| Formula | Space group | Case | Functional | Remark | Result |
|---|---|---|---|---|---|
| Al$_{0.75}$In$_{0.25}$P–Al$_{0.125}$Ga$_{0.875}$As$_{0.5625}$Sb$_{0.4375}$ heterointerface on AlAs$_{0.9375}$P$_{0.0625}$(001) | - | - | ML-HSE06+SOC | this method failed a lab check | hole barrier from the first layer into the second -1.37 eV |
| Sr in Ni at 500 K | - | - | ML-DFT (r2SCAN) | - | free energy of segregation to grain boundaries -2.21 eV |
| FrGaSiO$_4$ | Pna2$_1$ | Fr/Si site exchange, charge: 0 | ML-DFT (r2SCAN) | - | energy to exchange two nearby atoms 6.79 eV |
| crystalline Zr3Ti on amorphous ZrO2 | - | - | ML-DFT (r2SCAN) | a learned potential made the glass; this method failed a lab check | effective work function 3.58 eV |
| Mg$_2$Au$_4$Zn$_3$ | Cmce | - | ML-DFT (r2SCAN) | - | estimated band gap 0.00 eV |
| MoS$_2$ monolayer/ZrSiSe interface | - | - | ML-r2SCAN+rVV10 with HSE06 band edges | this method failed a lab check | electron barrier 0.81 eV |
| Y$_3$Cu$_6$Sn$_5$ | Pmmm | - | ML-DFT (r2SCAN) | - | formation energy -0.42 eV/atom |
| Ca$_4$AlV$_5$O$_{16}$ | Cmc2$_1$ | - | ML-r2SCAN+U | - | estimated band gap 1.06 eV |